crystal	symmetry	case	method	remark	result
Pd2ScO4	I4_1/a	(211)-oriented surface	ML-r²SCAN+rVV10	-	workfunction 5.49 eV
ScNbCr4	F-43m	-	ML-r2SCAN	-	bulk modulus K 184 GPa
Sc2O3(100) covered by CaCN2(11-20), coincidence cell 2	-	-	ML-r²SCAN+rVV10	this method failed a lab check	separation work 1.58 J/m^2
ZnGa2O4(100) covered by BaCu2O2(001)	-	-	ML-r²SCAN+rVV10	this method failed a lab check	separation work 1.93 J/m^2
InxGa1−xSb (x = 0.125)/InP heterostructure grown on In0.8125Ga0.1875As(110)	-	-	ML-HSE06 + spin-orbit coupling	this method failed a lab check	conduction-band offset (second layer minus the first layer) -0.51 eV
LiAl7GaH3N6O5	R3m	-	ML-r²SCAN+U	-	hole effective mass 2.00 m₀
ZrNiSn	F-43m	As on Sn's site	ML-r²SCAN with HSE06 band edges	further charges may be stable	trap level E_t − E_v (0/+) 0.52 eV
NbIr on InAlAs2(110)	-	-	ML-r2SCAN	-	specific interfacial energy 0.95 J/m^2
Na3VO(ZrO3)(O2)2	Cm	-	ML-r2SCAN	-	hole effective mass 7.8 m₀
La5S4Br	R-3m	-	ML-r2SCAN	-	shear modulus of elasticity 31.9 GPa
GdNb3O9	C2/m	(100)-oriented surface, from the bulk band edges	ML-HSE06	-	ionization potential (IP) 7.46 eV
Mo3Ir deposited on amorphous Al2O3, interfacial oxygen 4.5 nm⁻²	-	-	ML-r2SCAN	a learned potential made the glass	unrelaxed work of separation 2.29 J/m^2
NaCeSiS4	P2_1/m	-	ML-HSE06	-	clamped-ion dielectric permittivity ε(∞) 4.44
HoFeO3 perovskite	-	Ho vacancy (V_Ho) diffusion, ion charge: 3, path: the easiest	ML-HSE06 on a learned potential's paths	-	migration barrier 3.20 eV
LiAg7Cr8Hf8S32	Fmm2	neutral S-site vacancy, under sulfur-rich conditions	ML-r2SCAN	-	E_f 2.62 eV
Ag9BiBr17Cl3	C2/m	-	ML-HSE06	-	estimated VBM–CBM gap 0.00 eV